Surrogate-model predictions

Formula, Functional, Remark, Work of separation [J/m²]
Sr₃P₂O₈(01-12) with a NiSi₂(110) overlayer, ML-r²SCAN+rVV10, this method failed a lab check: work of separation, 0.64
CaGeN₂(110) with a ZrRh₃(110) overlayer, ML-r²SCAN+rVV10, this method failed a lab check: work of separation, 2.84